Rough figures, taken from calculations and perturbed at random

At the approximate r²SCAN level, interstitial Ge (Ge_i) diffusion in hexagonal boron nitride [P63/mmc, no. 194] (+2 charge state) shows a migration barrier (within the (0 0 1) plane) of 0.42 eV.

According to approximate r²SCAN, interstitial N (N_i) diffusion in zinc-blende ZnSe [F-43m, no. 216] (+1 charge state, unpaired electrons: 2) (remark: If the spin changes on the way, to 0 unpaired electrons, the barrier in r2SCAN could be as low as 0.99 eV; If the spin changes on the way, to 0 unpaired electrons, the barrier in HSE06 could be as low as 1.06 eV; In r2SCAN, in the smaller cell, this record's own spin lies at only 0.99 eV at the highest saddle of the path with 0 unpaired electrons) has a migration barrier (in all three dimensions) of 1.62 eV.

According to approximate r²SCAN, V_Si-mediated In_Si diffusion in diamond-cubic silicon [Fd-3m, no. 227] (neutral, unpaired electrons: 1) has a migration barrier (in all three dimensions) of 2.39 eV.

At the approximate HSE level, interstitial Mo (Mo_i) diffusion in wurtzite aluminum nitride [P63mc, no. 186] (+2 charge state, unpaired electrons: 2) shows a migration barrier (within the (0 0 1) plane) of 2.66 eV.

According to approximate r²SCAN, interstitial Li (Li_i) diffusion in rutile germanium dioxide [P42/mnm, no. 136] (+1 charge state) has a migration barrier (along [0 0 1]) of 0.15 eV.

At the approximate r²SCAN level, V_Au-mediated Al_Au diffusion in fcc gold [Fm-3m, no. 225] shows a migration barrier (in all three dimensions) of 0.05 eV.